{"compound": "orthorhombic RbLa2TlCr4O16", "space_group": "P2_12_12_1, orthorhombic", "method": "ML-r²SCAN", "energy separation ΔE to the next valence band [eV]": 0.000}
{"compound": "trigonal InRhCa", "space_group": "P3m1, trigonal", "method": "ML-r²SCAN", "R at λ = 550 nm [%]": 55.1}
{"compound": "tetragonal Ti6NiHf", "space_group": "I4/mmm, tetragonal", "method": "ML-r²SCAN", "33 component of the elastic stiffness tensor in Voigt notation [GPa]": 154}
{"compound": "tetragonal MoTc6Mg", "space_group": "P4/mmm, tetragonal", "method": "ML-r²SCAN", "magnitude of the spin polarisation of the Fermi-level density of states [%]": 2.0}
{"compound": "monoclinic Ca3CuBiO6", "space_group": "C2/c, monoclinic", "method": "ML-r²SCAN", "K [GPa]": 96}
{"compound": "monoclinic La3Ge3I2", "space_group": "C2/m, monoclinic", "method": "ML-r2SCAN+rVV10", "R at λ = 450 nm [%]": 37.4}
{"compound": "triclinic C14H7N4O12K", "space_group": "P-1, triclinic", "method": "ML-r2SCAN+rVV10", "dE_g/dP [meV/GPa]": -43}
{"compound": "monoclinic Sr3Mg4Al2", "space_group": "C2/m, monoclinic", "method": "ML-r²SCAN", "minimum Drude plasma frequency over polarization directions [eV]": 2.41}
{"compound": "tetragonal BaIrZnBe2", "space_group": "P4/nmm, tetragonal", "method": "ML-r²SCAN", "ε″ (interband, 0.5 eV)": 23.2}
{"compound": "tetragonal KAuO", "space_group": "I4/mmm, tetragonal", "method": "ML-r2SCAN shifted to the HSE06 gap", "ordinary-ray index of refraction at a wavelength of 589 nm": 2.14}
{"compound": "orthorhombic ordered BeTe0.75S0.25", "space_group": "Pmn2_1, orthorhombic", "method": "ML-HSE06", "predicted direct gap Eg^dir [eV]": 3.00}
{"compound": "monoclinic Mg8PtZn2", "space_group": "C2/m, monoclinic", "method": "ML-r²SCAN", "hyperbolic bandwidth [eV]": 0.000}
{"compound": "rhombohedral NdH3C3O6", "space_group": "R3m, rhombohedral", "method": "ML-r2SCAN+U and HSE06", "largest longitudinal component of the piezoelectric stress tensor in any direction [C m⁻²]": 0.39}
{"compound": "tetragonal LaAg4Al8Ir", "space_group": "P-4m2, tetragonal", "method": "ML-r²SCAN", "product of bulk resistivity and mean free path (ρ0λ) along the optimal axis [×10⁻¹⁶ Ω m²]": 14.0}
{"compound": "monoclinic SrPtV2O8", "space_group": "C2/m, monoclinic", "method": "ML-r²SCAN", "cohesive energy with SOC [eV/atom]": 5.49}
{"compound": "Sr5CaAs4", "space_group": "C2/m", "method": "ML-r2SCAN+rVV10", "T_vis of a 10 nm film [%]": 48.0}